Machine-learning estimates, not calculations

A defect pair of the Be interstitial and Sb at a substitutional site in Si (silicon) was studied in ML-predicted HSE06, where its binding energy E$_b$ for (Sb$_{Si}$–Be$_{i}$)$^{•}$ from Sb$_{Si}^{•}$ + Be$_{i}^{×}$ (> 0 is attractive) equals 0.37 eV. Within ML-estimated HSE06, a defect pair of the Be interstitial and a C-on-O substitution in β-gallium oxide in #12 is found to have a binding energy E$_b$ for Fermi energy at the conduction band edge (> 0 is attractive) of 2.8 eV. Within ML-predicted HSE06, As on Al's site next to P on O's site in theta-Al2O3 in C2/m is found to have a binding energy E$_b$ for (As$_{Al}$–P$_{O}$)′′′ from As$_{Al}$′′ + P$_{O}$′ (> 0 is attractive) of 0.11 eV. A defect pair of the O self-interstitial and a Fe-on-Hf substitution in baddeleyite-type hafnium oxide was studied in ML-estimated HSE06, where its binding energy E$_b$ for (Fe$_{Hf}$–O$_{i}$)′′′ from Fe$_{Hf}$′ + O$_{i}$′′ (> 0 is attractive) equals -0.11 eV.